Machine-learning estimates for materials that may not exist (not simulated directly).

formula; space group; functional; remark; result
interface of InxGa1−xAs (x = 0.1875) with GaP1−xSbx (x = 0.375) on GaAs0.75P0.25(001); -; ML-HSE06 + spin-orbit coupling; this method failed a lab check; electron barrier from the first layer into the second 0.46 eV
amorphous Si66B34 oxynitride with 38% N; -; ML-r2SCAN+rVV10; a learned potential made the glass; Young's modulus 102 GPa
melt-quenched amorphous WAlCaOxNy (W:Al:Ca = 76:19:5, O:N = 80:20); -; ML-r2SCAN+rVV10; a learned potential made the glass; formation energy -2.14 eV/atom
SnGeS2; R3m; ML-optB86b-vdW; -; formation energy -0.33 eV/atom